# ML estimates for materials that may not exist (not simulated directly)

We ran ML-r2SCAN+rVV10 on Fm-3m CaS(100) on I-42d ZnGeP2(110) (remark: this method failed a lab check) and found that its ideal work of separation is 0.4 J/m^2.
We ran ML-r2SCAN+rVV10 on tetragonal TlInTe$_{2}$ (110) covered by trigonal MgI$_{2}$ (0001) (remark: this method failed a lab check) and found that its ideal work of separation is 0.2 J/m^2.